These calculated values have been blurred a little, so none is exact.

With exchange and correlation described by approximate HSE06, the E_bind (neutral pair from neutral constituents, positive if bound) for O on P's site next to O on P's site in zinc-blende InP (F-43m) is 0.83 eV.
If you need the E_bind (neutral pair from neutral constituents, positive if bound) for the (v_Mg + Al_Mg) complex in rock salt magnesium oxide, approximate HSE06 gives 6.26 eV.
Method: approximate HSE06; property: E_bind (neutral pair from neutral constituents, positive if bound); structure: Sn on Ga's site next to interstitial H in β-Ga2O3 (C2/m); value: about 0.19 eV.
Within the approximate HSE06 approximation, the E_bind (neutral pair from neutral constituents, positive if bound) for Ga on Zr's site next to Sr on Zr's site in monoclinic ZrO2 (P21/c) (remark: the host may rearrange around Ga_Zr–Sr_Zr(0); the host may rearrange around Sr_Zr(0)) takes the value about 1.92 eV.
Approximate HSE06 E_bind (neutral pair from neutral constituents, positive if bound) for In on Cd's site next to a vacancy of Te in zinc-blende CdTe (F-43m): 0.53 eV.
Result for C on O's site next to Sn on Si's site in alpha-quartz SiO2 (P3221), approximate HSE06 level, E_bind (neutral pair from neutral constituents, positive if bound): about 1.3 eV.
Approximate HSE06 puts the E_bind (neutral pair from neutral constituents, positive if bound) for the (v_Ge + Si_Ge) complex in tetragonal germanium dioxide (remark: the host may rearrange around Si_Ge–v_Ge(0); Si_Ge–v_Ge can rearrange into a lower defect; v_Ge(0) can rearrange into a lower defect; the host may rearrange around v_Ge(0); v_Ge can rearrange into a lower defect) at -0.24 eV.
Applied to the (Sr_Hf + Sc_Hf) complex in ordered Hf₀.₅Zr₀.₅O₂ (Pc, no. 7, ordered arrangement of the alloy atoms), approximate HSE06 gives the E_bind (neutral pair from neutral constituents, positive if bound) as about 0.73 eV.
